Wherever a method is named below, the value is a machine-learned estimate of what it would give, not a calculation or measurement. Some random noise has been added.

If you need the interfacial work of separation for Sn (100) on PtSi (210) (MnP structure) with fluorine at 6.5 atoms per nm² between them (remark: this method has passed no lab check, and failed one on pairs that react), ML-predicted r2SCAN+rVV10 gives 0.7 J/m^2.
Density functional theory with ML-predicted r2SCAN+rVV10 puts the work of separation after relaxation for a layer of Au (001) on a substrate of Y2SiO5 (-111) (X2 oxyorthosilicate structure) with boron impurities at 6.6e14 cm⁻² sandwiched between them (remark: this method failed a lab check: a work of adhesion's change between two substrates) at 1.4 J/m^2.
The value we adopt for the ML-predicted hybrid DFT (HSE06) binding energy of the complex (positive if bound) for neutral pair from neutral constituents of a complex of interstitial Ni and an As dopant on an O site in beta-Ga2O3 (C2/m) is 2.05 eV.
Within ML-predicted hybrid DFT (HSE06), the binding energy of the complex (neutral defects, positive means attraction) for Te at the O position complexed with P at the O position in cubic yttrium(III) oxide comes to 1.73 eV.
Property: interfacial work of separation; system: Ag (001) in contact with W2C (111) (ζ-Fe2N structure) across an interface containing chlorine at an areal density of 6.1 nm^-2 (remark: this method has passed no lab check, and failed one on pairs that react); ML-predicted r2SCAN+rVV10 value: 0.8 J/m^2.
In the ML-predicted hybrid DFT (HSE06) description of the Co-B pair (Co_i–B_Ge) in germanium, the E_bind (neutral pair from neutral constituents, isolated defects minus complex) is 1.2 eV.
We report the ML-predicted DFT (r2SCAN) relaxed separation work (lower of the values for leaving the impurity on the film or on the substrate) for the V (110)-on-Y2O3 (110) (bixbyite structure) interface carrying nitrogen at a coverage of 0.83 ML (remark: not checked against measurements) as about 1.2 J/m^2.
For a system consisting of the TiN (001)/B-terminated MgB2 (0001) (aluminium diboride structure) boundary decorated with 2.0e14 carbon atoms per square centimetre (remark: not checked against measurements), the ML-predicted DFT (r2SCAN) film-substrate work of separation (including relaxation, with the impurity remaining on the surface where it is more stable) is about 1.15 J/m^2.
Evaluating the interface segregation energy for the PtGe2/Ge (001) interface with the lithium interstitial (remark: an idealized interface) with ML-predicted DFT (r2SCAN) gives -0.5 eV.
